The numbers that follow are not calculations or measurements: all are machine-learned estimates of what the specified method would give. Some random noise has been added.

Method: estimated HSE06 hybrid DFT; property: complex binding energy for neutral defects (positive = bound); structure: the C$_{N}$–Fe$_{Ga}$ complex in alpha-gallium(III) nitride; value: about 1.6 eV.
The estimated HSE06 hybrid DFT value of the binding energy (positive if they attract) (between neutral defects) for the Nbᵢ–Al_B complex in c-BN is about 0.5 eV.
The entry for the complex formed by interstitial ruthenium and substitutional zirconium on the copper site in cuprite Cu2O records the estimated HSE06 hybrid DFT complex binding energy (positive = bound) for neutral pair from neutral constituents as about 1.86 eV.
The table lists the estimated HSE06 hybrid DFT binding energy (positive if they attract) (between neutral defects) for interstitial Na next to interstitial Ni in alpha-quartz GeO2 (P3121) as 0.8 eV.
Turning to the Ga-S pair (Ga_W–S_i) in 2H-WSe2, the estimated HSE06 hybrid DFT binding energy of the complex for neutral defects (energy released on pairing) amounts to about 1.0 eV.
The estimated HSE06 hybrid DFT result for the binding energy (positive if they attract) (between neutral defects) of barium at the indium position neighboring interstitial sulfur in ZB InP is 0.62 eV.
Evaluating the binding energy E<sub>b</sub> (positive = bound) for neutral defects for W on Al's site next to interstitial Sc in theta-Al2O3 (C2/m) with estimated HSE06 hybrid DFT gives about 0.3 eV.
Q: What is the estimated HSE06 hybrid DFT pair binding energy (energy cost of separating the pair) for neutral pair from neutral constituents for C(O)-C(O) in alpha-alumina (R-3c)? A: 2.13 eV.
Modelling a nearest-neighbor Al_i–B_i pair in cubic Sc2O3 (Ia-3) with estimated HSE06 hybrid DFT, one finds that the complex binding energy for neutral defects (isolated defects minus complex) is 0.9 eV.
Based on estimated HSE06 hybrid DFT, the pairing energy (neutral pair from neutral constituents, > 0 is attractive) for In replacing Be next to the O self-interstitial (In<sub>Be</sub>–O<sub>i</sub>) in wurtzite BeO (P6<sub>3</sub>mc) is estimated at 5.18 eV.
Next is C on O's site next to Ni on Cu's site in Cu2O (Pn-3m), where estimated HSE06 hybrid DFT puts the E_b for neutral pair from neutral constituents (> 0 is attractive) at 1.5 eV.
